monoclinic Cs2NbBr4F2 [C2/m, no. 12]; ML-HSE06; estimated E_g 2.5 eV
triclinic CuNi7Te16 [P-1, no. 2]; ML-HSEsol; estimated E_g 0.0 eV
tetragonal Cs3Ca2At2Cl5 [I4/mmm, no. 139]; ML-HSE06; estimated E_g 4.9 eV
monoclinic ordered RbAl2Te1.5S0.5P [Pm, no. 6]; ML-HSE06; estimated E_g 2.3 eV
tetragonal Li2CdGeO4 [I-42m, no. 121]; ML-HSE06; estimated E_g 3.9 eV
rhombohedral La5Rh3Se2 [R-3m, no. 166]; ML-HSE06; estimated E_g 0.0 eV
cubic Co3NiN [Pm-3m, no. 221]; ML-HSE06; estimated E_g 0.0 eV
monoclinic Ba3CeAs3 [P21/c, no. 14]; ML-HSE06; estimated E_g 1.4 eV
tetragonal LuAlGa2Bi2Sb2O12 [I-4, no. 82]; ML-HSE06; estimated E_g 3.5 eV
monoclinic FrAgLi2Se2 [C2/m, no. 12]; ML-HSE06; estimated E_g 2.7 eV
rhombohedral Hf18Zr7Ta7N48 [R-3, no. 148]; ML-HSE06; estimated E_g 0.0 eV
rhombohedral Fr9Cu6Ag3Sb2As4 [R-3m, no. 166]; ML-G0W0 with spin-orbit coupling; estimated E_g 1.7 eV
monoclinic Mn16Zn7BeSe16S8 [Pm, no. 6]; ML-HSEsol; estimated E_g 2.7 eV
trigonal Sr5In2As6 [P3m1, no. 156]; ML-HSE06; estimated E_g 0.5 eV
orthorhombic Ba2SrCr2Co2Ge6 [C222, no. 21]; ML-HSE06; estimated E_g 0.0 eV
orthorhombic Sb(VO3)(BaO3) [I222, no. 23]; ML-DD-RSH-CAM with spin-orbit coupling; estimated E_g 6.2 eV
orthorhombic Gd2URuO8 [Pmm2, no. 25]; ML-HSE06; estimated E_g 1.7 eV
orthorhombic InSn2Se3 [Immm, no. 71]; ML-HSE06; estimated E_g 0.0 eV
rhombohedral Bi3S2 [R-3c, no. 167]; ML-HSE06; estimated E_g 0.0 eV
Mg2Zn6BiAu3 [Amm2]; ML-HSE06; estimated E_g 0.0 eV
SrGa3(BO3)4 [R32]; ML-HSE06; estimated E_g 0.0 eV
cubic KCaGaTeO6 [F-43m, no. 216]; ML-HSE06; estimated E_g 2.1 eV
trigonal BaSi2B2O8 [P-3, no. 147]; ML-HSE06; estimated E_g 7.5 eV
trigonal Sr6Zr3Co3BiO20 [P31m, no. 157]; ML-HSE06; estimated E_g 2.0 eV